Rough figures, taken from calculations and perturbed at random

hafnium oxide (space group Pca2₁), vacancy–H complex (V(Hf)–Hᵢ) by approximate DFT-HSE06 (remark: the host may rearrange around v_Hf–H_i(+1); the host may rearrange around v_Hf–H_i(0)) => ε(0/1+) − E_v 1.31 eV
4H-silicon carbide, Mg–vacancy complex (Mg(Si)–V(Si)) by approximate DFT-HSE06 (remark: Mg_Si–v_Si(-3) can rearrange into a lower defect; Mg_Si–v_Si can rearrange into a lower defect; v_Si can rearrange into a lower defect) => pair binding energy for (Mg(Si)-V(Si))′′′ formed from Mg(Si)′′ + V(Si)′ (positive if bound) -1.23 eV
wurtzite beryllium oxide (space group P6₃mc), B–vacancy complex (B(Be)–V(O)) by approximate DFT-HSE06 (remark: B_Be–v_O(-3) can rearrange into a lower defect; B_Be–v_O can rearrange into a lower defect) => ε(3−/1−) − E_v 7.88 eV
α-alumina, C–Hf complex (C(O)–Hf(Al)) by approximate DFT-HSE06 => pair binding energy for neutral pair from neutral constituents (positive if bound) 4.07 eV
gallium nitride, Ca–H complex (Ca(Ga)–Hᵢ) by approximate DFT-HSE06 => pair binding energy for (Ca(Ga)-Hᵢ)× formed from Ca(Ga)′ + Hᵢ• (positive if bound) 1.52 eV
beta-silicon nitride, Si on the N site by approximate DFT-HSE06 => ε(1+/2+) − E_v 0.41 eV
calcium fluoride (space group Fm3̄m), O–H complex (O(F)–Hᵢ) by approximate DFT-HSE06 (remark: the host may rearrange around O_F(+1)) => pair binding energy for (O(F)-Hᵢ)•• formed from O(F)• + Hᵢ• (positive if bound) -0.36 eV
zinc-blende boron nitride, Be–vacancy complex (Be(B)–V(B)) by approximate DFT-HSE06 (remark: Be_B–v_B(-3) may not be converged; Be_B–v_B(-4) may not be converged; Be_B–v_B can rearrange into a lower defect) => ε(4−/3−) − E_v 4.42 eV
HfZrO4 (space group Pc), N on O's site next to Ti on Hf's site, an ordered alloy by approximate DFT-HSE06 => ε(1−/1+) − E_v 2.59 eV
silicon, Al–Ga complex (Al(Si)–Ga(Si)) by approximate DFT-HSE06 => ε(2−/1−) − E_v 1.18 eV
bixbyite In2O3 (space group Ia-3), N on O's site next to interstitial F by approximate DFT-HSE06 (remark: N_O–F_i can rearrange into a lower defect; F_i can rearrange into a lower defect) => pair binding energy for (N(O)-Fᵢ)′ formed from N(O)× + Fᵢ′ (positive if bound) 0.04 eV
2H-WSe2 (space group P63/mmc), Nb on W's site next to a vacancy of W by approximate DFT-HSE06 => ε(3−/2−) − E_v 1.38 eV
aluminum nitride, Ge–Mg complex (Ge(Al)–Mg(Al)) by approximate DFT-HSE06 => pair binding energy for (Ge(Al)-Mg(Al))′′ formed from Ge(Al)′ + Mg(Al)′ (positive if bound) -0.52 eV
IGZO (space group P2/m), N–Sn complex (N(O)–Sn(Ga)), an ordered alloy by approximate DFT-HSE06 => pair binding energy for neutral pair from neutral constituents (positive if bound) 1.66 eV
YAG (space group Ia3̄d), diffusion of interstitial Ru, garnet, 4+ charge state, unpaired electrons: 2 by approximate DFT-r2SCAN (remark: In r2SCAN a form with the displaced host atom further from the guest, or the host further rearranged, lies up to 0.2 eV below the lowest compact form) => migration barrier in all three dimensions 1.53 eV
HfSiO4 (space group I41/amd), B on Si's site by approximate DFT-HSE06 => ε(0/1+) − E_v 0.35 eV